crystal & space group & functional & hole density of states mass [m_e] \\
\hline
Mg2RuF7 & P21/c & ML-r²SCAN+U & 19.9 \\
Sb2VS4 & C2/m & ML-r²SCAN & 3.44 \\
Hf1 Li1 O5 P1 & Pnma & ML-r²SCAN & 5.0 \\
Tl2MnCl4 & I4/mmm & ML-r²SCAN+rVV10 & 7.4 \\